Learned estimates of DFT results for materials that may not exist:

According to ML-r²SCAN with HSE06's shift, amorphous As51Ge12Se37 (remark: a learned potential made the glass; this method failed a lab check) has a predicted Eg (Tauc) of 1.23 eV. According to ML-r²SCAN with HSE06's shift, non-crystalline NiGaSb (atomic ratio Ni:Ga:Sb = 49:5:46) (remark: a learned potential made the glass; this method failed a lab check) has a predicted Eg (Tauc) of 1.84 eV.